# Neural-network predictions for known or invented materials

ML-r2SCAN gives Cr4Se3O3 (R3) (remark: without LO-TO splitting) an ω_max(Γ) of 530 cm^-1. ML-r2SCAN predicts that KH (P63/mmc) (remark: without LO-TO splitting) has an ω_max(Γ) of 756 cm^-1. ML-r2SCANh predicts that ilmenite-type KSbO3 (remark: without LO-TO splitting) has an ω_max(Γ) of 682 cm^-1. ML-HSE06 predicts that Y2O2(SeO4) (C2/c) (remark: without LO-TO splitting) has an ω_max(Γ) of 921 cm^-1. ML-r2SCANh predicts that GdMoO4Br (P-1) (remark: without LO-TO splitting) has an ω_max(Γ) of 977 cm^-1. ML-r2SCAN gives ZnMgS2 (Pmc2_1) (remark: without LO-TO splitting) an ω_max(Γ) of 364 cm^-1. ML-r2SCAN predicts that SnGa4C4 (P6_3mc) (remark: without LO-TO splitting) has an ω_max(Γ) of 804 cm^-1. ML-r2SCANh gives ZnMgSi2P4 (I-4) (remark: without LO-TO splitting) an ω_max(Γ) of 491 cm^-1. ML-r2SCAN gives Cu2Nb2Cl7F (Pm) (remark: without LO-TO splitting) an ω_max(Γ) of 513 cm^-1. ML-r2SCAN+U gives TiCrGeO6 (P4_2nm) (remark: without LO-TO splitting) an ω_max(Γ) of 812 cm^-1. ML-r2SCAN gives Ag3Ni2Zn7Ca2F25 (P2_12_12_1) (remark: without LO-TO splitting) an ω_max(Γ) of 526 cm^-1. ML-HSE06 predicts that Nb2Lu2LaRbO10 (P-1) (remark: without LO-TO splitting) has an ω_max(Γ) of 873 cm^-1. ML-r2SCANh gives NdAgTi2O6 (Cmmm) (remark: without LO-TO splitting) an ω_max(Γ) of 819 cm^-1. ML-r2SCAN gives CoI2O6 (P2_1) (remark: without LO-TO splitting) an ω_max(Γ) of 796 cm^-1. ML-r2SCAN gives CaZn4Ga5Ag5 (R3m) (remark: without LO-TO splitting) an ω_max(Γ) of 227 cm^-1. ML-r2SCAN predicts that Na2Ge3P3 (C2/m) (remark: without LO-TO splitting) has an ω_max(Γ) of 381 cm^-1.